Learned estimates of DFT results for real and hypothetical materials.

[ML-r²SCAN+rVV10] LiCoO₂(101̄4)/MgPSe₃(0001) stack, lattice match 2 (remark: this method failed a lab check): work of separation = 0.36 J/m²
[ML-r²SCAN+rVV10] Tl(0001)/1L BiOI: unrelaxed work of separation = 0.36 J/m²
[ML-r²SCAN+rVV10] FrK6CeTe7S (P21): mean electron mass = 4.0 m_e
[ML-r²SCAN] Sc₃V on top of a-HfO₂ (remark: a learned potential made the glass): unrelaxed work of separation = 4.24 J/m²
[ML-r²SCAN+rVV10] C₆H₁₂As₆O₂N₈Cl₆ (No. 2): bulk modulus = 15.1 GPa
[ML-r²SCAN] MgRuZn (No. 74), (0 1 1)-oriented surface: work function = 3.50 eV
[ML-r²SCAN] Sc₅TmS₄ (No. 87): shear modulus = 52 GPa
[ML-r²SCAN+U+rVV10] Ba4SrZnW2O12 (R-3): bulk modulus = 120 GPa
[ML-r²SCAN] Hf2Th2Hg2CN2 (P-3m1), (0001) surface: surface energy = 0.86 J/m2
[ML-r²SCAN] Pr3Tm2Ir2 (C2/c), (111) surface: work function = 2.69 eV
[ML-HSE06] GaNb3(TaO4)6 (R3): predicted band gap = 4.47 eV
[ML-r²SCAN] crystalline Be on top of a-ZrO₂ (remark: a learned potential made the glass; this method failed a lab check): effective work function = 3.92 eV